In place of calculations or measurements, all entries below give a machine-learned model's estimate of what the named method would yield. Some random noise has been added.

According to surrogate HSE06 hybrid DFT, the Eb for neutral pair from neutral constituents (energy cost of separating the pair) for a pair made of a Mn interstitial and a substitutional Zn impurity (Mn_i–Zn_C) in C (Fd-3m) equals 6.58 eV.
The surrogate r2SCAN meta-GGA functional places the segregation energy per atom (most stable interface position minus a position inside the semiconductor) for substitutional B at the buried interface of PdSi-covered SiGe (110) (remark: an idealized interface) at 0.0 eV.
The surrogate HSE06 hybrid DFT value of the association energy for neutral defects (energy cost of separating the pair) for As substituting for O adjacent to Br substituting for O in alpha-quartz silicon dioxide (P3_221, No. 154) is about 3.97 eV.
Within surrogate r2SCAN+rVV10, the relaxed separation energy per unit area for a layer of Cr (110) on a substrate of wurtzite-structured ZnO (10-10) with H at 3/4 monolayer coverage sandwiched between them (remark: this method failed a lab check: a work of adhesion's change between two substrates) comes to 1.05 J/m2.
For the complex formed by a chromium interstitial and a boron dopant on a silicon site in zinc-blende Si₀.₅Ge₀.₅ (ordered alloy phase), the binding energy (positive if they attract) (between neutral defects) at the surrogate HSE06 hybrid DFT level of theory is 1.6 eV.
In the case of the Pt (001)/scheelite-structured SrMoO4 (112) interface with 6.5 atoms of H per square nanometre (remark: this method failed a lab check: a work of adhesion's change between two substrates), the interfacial work of separation (both surfaces relaxed, impurity retained by the one that binds it more strongly) from surrogate r2SCAN+rVV10 is 0.63 J/m2.
The relaxed separation work for Mo (110) on ZrO2 (101) (tetragonal zirconia type) with F at a dose of 7.3e14 cm^-2 where the two meet (remark: this method failed a lab check: a work of adhesion's change between two substrates), according to surrogate r2SCAN+rVV10, is about 1.7 J/m2.
If surrogate r2SCAN meta-GGA is used for substitutional S on the Si site located at the Si (110)/Pd boundary (remark: an idealized interface), the resulting dopant segregation energy (positive if the dopant prefers the semiconductor interior to every interface site) is -2.83 eV.
When the Au (001)/TaN-terminated ε-Fe2N-structured Ta2N (10-11) junction incorporating 13.4 atoms/nm² of F (remark: not checked against measurements) is treated with surrogate r2SCAN meta-GGA, the relaxed work of separation is 0.0 J/m2.
Note that the surrogate HSE06 hybrid DFT interstitial trapping energy (energy before capture minus energy after, neutral charge states throughout) for the complex formed when one Al atom in an interstitial position joins the vacancy-dopant cluster N4V in diamond-cubic Ge (Fd-3m) is 2.4 eV.
